## Mo<sub>3</sub>Ge(111) on a silica(100) (I-42d) substrate
ML-r2SCAN+rVV10 results
remark: this method failed a lab check
work of separation: 2.69 J/m²

## tetragonal Hf<sub>2</sub>Pt<sub>9</sub>Ga [P4/mmm]
ML-r2SCAN results
bulk modulus: 243 GPa

## monoclinic Ca<sub>3</sub>Mg<sub>6</sub>Cu<sub>6</sub>MoIr<sub>7</sub> [C2/m]
ML-r2SCAN results
formation energy: -0.28 eV per atom

## a-Al<sub>2</sub>O<sub>3</sub>–P<sub>2</sub>O<sub>5</sub> (83 mol% Al<sub>2</sub>O<sub>3</sub>, 17 mol% P<sub>2</sub>O<sub>5</sub>)
ML-r2SCAN+rVV10 results
remark: a learned potential made the glass
density: 2.98 g/cm³

## monoclinic Sr<sub>2</sub>(CN<sub>2</sub>)ICl [Cm]
ML-r2SCAN results
static dielectric constant: 7.1

## trigonal Rb<sub>2</sub>SrHgSb<sub>2</sub> [P-3]
ML-r2SCAN+rVV10 results
estimated band gap: 0.55 eV

## Sb6NBi2 [P4/mmm], (001) surface
ML-r2SCAN results
surface energy: 0.16 J/m²

## amorphous Zr85Si12Ge3 oxide
ML-r2SCAN results
remark: a learned potential made the glass
static dielectric constant: 20.4

## orthorhombic YbPdGe(110) surface [Imm2]
ML-r2SCAN results
surface energy: 1.21 J/m²

## rhombohedral Mg<sub>6</sub>Be<sub>3</sub>Si<sub>6</sub>Hg<sub>3</sub>Sb<sub>16</sub> [R3]
ML-r2SCAN+rVV10 results
remark: without LO-TO splitting
highest zone-center phonon: 429 cm⁻¹

## zinc oxide (10-10)–Rh<sub>2</sub>Si interface
ML-r2SCAN with HSE06 band edges results
remark: this method failed a lab check
electron barrier: -0.06 eV

## PtY on amorphous HfO2
ML-r2SCAN results
remark: a learned potential made the glass; this method failed a lab check
effective work function: 3.45 eV